Estimates for ideal, clean interfaces

Calculations on Pmmn Ag3Sn(001) on Cmcm CaTi2O4(001) with ML-estimated r²SCAN+rVV10 yield a W_sep of 1.5 J m⁻².

Calculations on Cc Ga2Se3(010) on I-42d CuGaS2(101) with ML-estimated r²SCAN+rVV10 yield a W_sep of 0.5 J m⁻².

With ML-estimated r²SCAN+rVV10, we obtain for fcc Pd (110) on top of monoclinic ScNbO4 (110) (remark: this method failed a lab check: work of separation) a W_sep of 1.1 J m⁻².

With ML-estimated r²SCAN+rVV10, we obtain for half-Heusler YNiSb (100) on top of cubic InAs (100) a W_sep of 2.2 J m⁻².

With ML-estimated r²SCAN+rVV10, we obtain for the Al (111)/WB (110) interface (remark: this method has passed no lab check, and failed one on pairs that react) a W_sep of 2.7 J m⁻².

With ML-estimated r²SCAN+rVV10, we obtain for orthorhombic V3B4 (001) on top of cubic Pd3Sn (110) a W_sep of 4.4 J m⁻².

Calculations on orthorhombic perovskite SrRuO3 (010) on top of cubic Fe4N (110) with ML-estimated r²SCAN+rVV10 yield a W_sep of 4.2 J m⁻².

Calculations on P-3m1 BaMg2Bi2(0001) on Pnnm CaCl2(100) with ML-estimated r²SCAN+rVV10 yield a W_sep of 0.4 J m⁻².

With ML-estimated r²SCAN+rVV10, we obtain for P42/mnm IrO2(100) on C2/m CuNbO3(110) (remark: this method failed a lab check: work of separation) a W_sep of 2 J m⁻².

With ML-estimated r²SCAN+rVV10, we obtain for chalcopyrite CuBS2 (110) on top of tetragonal CdSiAs2 (110) a W_sep of 0.3 J m⁻².

Calculations on antifluorite Ir2P (111) on top of orthorhombic LaYO3 (110) with ML-estimated r²SCAN+rVV10 (remark: this method failed a lab check: work of separation) yield a W_sep of 1.3 J m⁻².

With ML-estimated r²SCAN+rVV10, we obtain for body-centered tetragonal In (001) on top of scheelite-type HfGeO4 (001) (remark: this method failed a lab check: work of separation) a W_sep of 0.5 J m⁻².

Calculations on trigonal BaZnO2 (10-12) on top of hexagonal InGaO3 (11-20) with ML-estimated r²SCAN+rVV10 yield a W_sep of 2 J m⁻².

With ML-estimated r²SCAN+rVV10, we obtain for 413 MAX phase AlTi4N3 (0001) on top of tetragonal ZrO2 (100) (remark: this method failed a lab check: work of separation) a W_sep of 2.5 J m⁻².

With ML-estimated r²SCAN+rVV10, we obtain for P6/mmm ThIr5(11-21) on C2/m Ni3Sn4(20-1) a W_sep of 3.4 J m⁻².

With ML-estimated r²SCAN+rVV10, we obtain for hexagonal WN (0001) on top of cubic CaSe (100) (remark: this method failed a lab check: work of separation) a W_sep of 1.3 J m⁻².

Calculations on tetragonal BaTiO3 (100) on top of monoclinic Te2O5 (100) with ML-estimated r²SCAN+rVV10 yield a W_sep of 0.9 J m⁻².

With ML-estimated r²SCAN+rVV10, we obtain for cubic HfW2 (111) on top of cubic K2Pt (111) (remark: this method failed a lab check: work of separation) a W_sep of 2.2 J m⁻².

With ML-estimated r²SCAN+rVV10, we obtain for monoclinic TiO (20-1) on top of cubic NdSe (100) a W_sep of 1.6 J m⁻².

With ML-estimated r²SCAN+rVV10, we obtain for I4/mmm Ba2HfS4(001) on P63/mmc SrIn2P2(0001) a W_sep of 0.9 J m⁻².

Calculations on cubic TiRu (111) on top of rhombohedral ZnTiO3 (0001) with ML-estimated r²SCAN+rVV10 (remark: this method failed a lab check: work of separation) yield a W_sep of 2.6 J m⁻².

Calculations on P42/n Ag4SiO4(101) on I222 Ag2BaSnSe4(010) with ML-estimated r²SCAN+rVV10 yield a W_sep of 1 J m⁻².

Calculations on hexagonal LiO (11-20) on top of orthorhombic GeSe (001) with ML-estimated r²SCAN+rVV10 yield a W_sep of 0.5 J m⁻².

Calculations on P4/mmm CuAu(101) on I4/mcm Zr2Ni(101) with ML-estimated r²SCAN+rVV10 yield a W_sep of 3.6 J m⁻².